Surrogate-model predictions

{"compound": "WN(10-10) on Ti3B4(001)", "method": "ML-estimated r2SCAN+rVV10", "work of separation W_sep [J m-2]": 3.3}
{"compound": "MgAg(110) on Na2S(111)", "method": "ML-estimated r2SCAN+rVV10", "remark": "this method failed a lab check: work of separation", "work of separation W_sep [J m-2]": 0.4}
{"compound": "V(100) on TaS2(0001)", "method": "ML-estimated r2SCAN+rVV10", "work of separation W_sep [J m-2]": 3.2}
{"compound": "HfTe2(0001) on Cu3Al(100)", "method": "ML-estimated r2SCAN+rVV10", "work of separation W_sep [J m-2]": 0.8}
{"compound": "TaN(10-10) (P-62m) on Pb(100)", "method": "ML-estimated r2SCAN+rVV10", "work of separation W_sep [J m-2]": 2.1}
{"compound": "Tl(0001) on InN(0001)A", "method": "ML-estimated r2SCAN+rVV10", "remark": "this method failed a lab check: work of separation", "work of separation W_sep [J m-2]": 1.1}
{"compound": "Ir2P(111) on Cu2HgSiSe4(010)", "method": "ML-estimated r2SCAN+rVV10", "remark": "this method failed a lab check: work of separation", "work of separation W_sep [J m-2]": 1.6}
{"compound": "I4/mmm Pt2Si(100) on Pm-3m YMg(100)", "method": "ML-estimated r2SCAN+rVV10", "work of separation W_sep [J m-2]": 3.8}
{"compound": "Ta2Ni(101) on MgAg(111)", "method": "ML-estimated r2SCAN+rVV10", "work of separation W_sep [J m-2]": 3.3}
{"compound": "Mg(0001) on ZrGe(010)", "method": "ML-estimated r2SCAN+rVV10", "work of separation W_sep [J m-2]": 1.7}
{"compound": "Sr-ended SrMoO3(001)–Mg(0001) interface", "method": "ML-estimated r2SCAN+rVV10", "remark": "this method has passed no lab check, and failed one on pairs that react", "work of separation W_sep [J m-2]": 0.9}
{"compound": "P63mc AlN(0001)A on P-62m NaO(0001)", "method": "ML-estimated r2SCAN+rVV10", "work of separation W_sep [J m-2]": 1.8}